Estimates for ideal, clean interfaces

Q: What does ML-r2SCAN+rVV10 give for P63/mmc Nb2AlC(0001) on Pnma CaSnO3(001) (remark: this method failed a lab check: work of separation)?
A: The work of separation is 4.2 J m⁻².

Q: What does ML-r2SCAN+rVV10 give for hexagonal Zr2InN (0001) deposited on rhombohedral RbLaS2 (0001) (remark: this method failed a lab check: work of separation)?
A: The work of separation is 0.3 J m⁻².

Q: What does ML-r2SCAN+rVV10 give for hexagonal WB<sub>2</sub>(0001) deposited on orthorhombic TiGe<sub>2</sub>(010)?
A: The work of separation is 4.2 J m⁻².

Q: What does ML-r2SCAN+rVV10 give for L21 Co<sub>2</sub>FeAl(110) deposited on orthorhombic Ca<sub>3</sub>AsN(100) (remark: this method failed a lab check: work of separation)?
A: The work of separation is 1.2 J m⁻².

Task: estimate the ML-r2SCAN+rVV10 result for orthorhombic Ti<sub>3</sub>B<sub>4</sub>(001) deposited on cubic HfRu(100).
Answer: work of separation 4.2 J m⁻²

Task: estimate the ML-r2SCAN+rVV10 result for L10 NbIr(110) deposited on cubic ScPdSb(100) (remark: this method failed a lab check: work of separation).
Answer: work of separation 2.9 J m⁻²

Task: estimate the ML-r2SCAN+rVV10 result for tetragonal TiAl(101) deposited on hexagonal Pt<sub>2</sub>Ge(11-21).
Answer: work of separation 4 J m⁻²

Q: What does ML-r2SCAN+rVV10 give for fcc Ag(111) deposited on orthorhombic NiGe(001)?
A: The work of separation is 1.9 J m⁻².

Task: estimate the ML-r2SCAN+rVV10 result for tetragonal WSi<sub>2</sub>(101) deposited on orthorhombic Pd<sub>2</sub>B(110).
Answer: work of separation 2.7 J m⁻²

Q: What does ML-r2SCAN+rVV10 give for hexagonal TaB<sub>2</sub>(10-12) deposited on cubic CdS(110) (remark: this method failed a lab check: work of separation)?
A: The work of separation is 1.9 J m⁻².

Task: estimate the ML-r2SCAN+rVV10 result for a Ru(0001) coating on SrMoO<sub>3</sub>(110) (cubic perovskite structure) (remark: this method has passed no lab check, and failed one on pairs that react).
Answer: work of separation 2.3 J m⁻²

Task: estimate the ML-r2SCAN+rVV10 result for hexagonal BeO(11-20) deposited on rock-salt NaI(100).
Answer: work of separation 0.3 J m⁻²

Q: What does ML-r2SCAN+rVV10 give for tetragonal TiSb<sub>2</sub>(101) deposited on monoclinic In<sub>2</sub>Ge<sub>2</sub>O<sub>7</sub>(111) (remark: this method failed a lab check: work of separation)?
A: The work of separation is 1.5 J m⁻².

Q: What does ML-r2SCAN+rVV10 give for rock-salt GdSb(100) deposited on tetragonal TaP(103)?
A: The work of separation is 1.6 J m⁻².

Q: What does ML-r2SCAN+rVV10 give for AlB2-type YSi<sub>2</sub>(10-11) deposited on orthorhombic CaZrO<sub>3</sub>(100) (remark: this method failed a lab check: work of separation)?
A: The work of separation is 1.5 J m⁻².

Q: What does ML-r2SCAN+rVV10 give for fcc Ag(110) deposited on cubic Ca(100)?
A: The work of separation is 1.8 J m⁻².